# A fitted model's guesses for real and hypothetical materials (not simulated directly)

crystal, space group, method, result
Rb14Bi7Te3As16, Fmmm, ML-r2SCAN+rVV10 shifted to the HSE06 gap, direct absorption onset at α = 1 μm⁻¹ 0.9 eV
BaCoIn2, Cmcm, ML-r²SCAN, square root of the mean-square Fermi velocity 3.8 ×10⁵ m/s
SrCaMn2O6, Cmcm, ML-r2SCAN shifted to the HSE06 gap, "ideal solar cell efficiency η (thickness L = 0.5 μm, direct absorption) 11 %"
InBiS3, P4/mmm, ML-r2SCAN+rVV10, frequency of the highest longitudinal optical (LO) mode at the Γ point 318 cm-1